{"formula": "Ag₃PTe₂S₂", "sg": "Pmn2₁", "case": "point defect S_Ag", "xc": "ML-HSE06", "remark": "further charges may be stable", "(+1/0) CTL above the VBM [eV]": 0.37}
{"formula": "CH₃KO₄S", "sg": "P2₁/c", "case": "point defect Oᵢ", "xc": "ML-HSE06", "remark": "further charges may be stable", "(+1/0) CTL above the VBM [eV]": 1.36}
{"formula": "ordered Cd₀.₂₅Zn₀.₇₅Se", "sg": "P-4m2", "case": "point defect Pr_Cd", "xc": "ML-r²SCAN+rVV10 with HSE06 band edges", "remark": "further charges may be stable; 4f levels left out", "(+1/0) CTL above the VBM [eV]": 2.09}
{"formula": "ordered Mg₀.₅Hg₀.₂₅Zn₀.₂₅S", "sg": "I-42m", "case": "point defect Al_Mg", "xc": "ML-HSE06", "remark": "further charges may be stable", "(+1/0) CTL above the VBM [eV]": 2.80}
{"formula": "Ag3TaSeO3", "sg": "Pbcn", "case": "Zn on Ag's site", "xc": "ML-HSE06", "remark": "further charges may be stable", "(+1/0) CTL above the VBM [eV]": 1.92}
{"formula": "ordered Mg₀.₅Zn₀.₅Se₀.₅S₀.₅", "sg": "P3m1", "case": "point defect Al_Mg", "xc": "ML-r²SCAN with HSE06 band edges", "remark": "further charges may be stable", "(+1/0) CTL above the VBM [eV]": 2.93}
{"formula": "Ba₂CaAl₂As₄", "sg": "C2/m", "case": "point defect La_Ba", "xc": "ML-r²SCAN+rVV10 with HSE06 band edges", "remark": "further charges may be stable", "(+1/0) CTL above the VBM [eV]": 0.78}
{"formula": "MgZn₂Bi₈As₄Se₉", "sg": "P-1", "case": "point defect Zn_Se", "xc": "ML-HSE06", "remark": "further charges may be stable", "(+1/0) CTL above the VBM [eV]": 0.64}